These calculated values have been blurred a little, so none is exact.

Applied to a nearest-neighbor Ge<sub>Si</sub>–V<sub>N</sub> pair in beta-Si<sub>3</sub>N<sub>4</sub> (P6<sub>3</sub>/m), approximate HSE06 hybrid DFT gives the pairing energy for neutral defects (positive if bound) as 1.16 eV.
For a vertical GaSe/MgPSe<sub>3</sub> heterostructure of monolayers (remark: this method failed a lab check: barrier for holes), approximate r2SCAN+rVV10 with HSE06 band edges gives the VBM of MgPSe<sub>3</sub> relative to GaSe as 0.03 eV.
Our approximate r2SCAN+rVV10 with HSE06 band edges estimate of the CBM of BiVO<sub>4</sub> relative to Si<sub>2</sub>N<sub>2</sub>O for orthorhombic BiVO<sub>4</sub> (010)/Si<sub>2</sub>N<sub>2</sub>O (110) is about -3.37 eV.
Question: For C for Ge in plane 5 (site 3, with 3 Ge and 1 Si as neighbours) at a contact of amorphous Ti0.50(Si,Ge)0.50 on Si0.5Ge0.5, sample 9, what is the E<sub>seg</sub> (bulk → site) in approximate r2SCAN (Ansatz, on VASP's structure)? Answer: 0.24 eV.
For an InAlP (In fraction 0.8125)/InAsP (P fraction 0.8125) heterostructure (substrate: InP(001)), we find the approximate HSE06 + spin-orbit coupling VBM of In<sub>0.8125</sub>Al<sub>0.1875</sub>P relative to InAs<sub>0.1875</sub>P<sub>0.8125</sub> to be about -0.3 eV.
The VBM of InSe relative to PtTeSe that approximate r2SCAN+rVV10 with HSE06 band edges assigns to PtTeSe on InSe (remark: this method failed a lab check: barrier for holes) is -1.01 eV.
Result for the Si<sub>0.75</sub>Ge<sub>0.25</sub>/Si(110) heterostructure with an interfacial Ge or Si atom replaced by Mg (1.19 x 10^14 cm^-2) (remark: another sort of site lies lower; the alloy is an ordered stand-in), approximate r2SCAN meta-GGA level, relative energy E<sub>rel</sub> on a lattice site in the 1st atomic plane of Si (main interface site taken as zero): about 0.0 eV.
The approximate r2SCAN meta-GGA number for the shift of the VBO and CBO (Al<sub>0.25</sub>Ga<sub>0.75</sub>As − GaAs) of substitutional Bi on the As site at the Al<sub>0.25</sub>Ga<sub>0.75</sub>As/GaAs(001) interface (1.56 x 10^14 cm^-2) is about 0.00 eV.
Approximate r2SCAN meta-GGA | Cd on Ga's site next to O on N's site in wurtzite GaN (P63mc) | energy of the lowest-lying structure found with net charge 0 and pair distance 4.54 Å, referenced to the closest pair | about 0.49 eV
Here the pairing energy for Al<sub>La</sub><sup>0</sup> + Zr<sub>La</sub><sup>-1</sup> → (Al<sub>La</sub>-Zr<sub>La</sub>)<sup>-1</sup> (positive if bound) for a nearest-neighbor Al<sub>La</sub>–Zr<sub>La</sub> pair in A-type La<sub>2</sub>O<sub>3</sub> is given by approximate PBE0 as 0.16 eV.
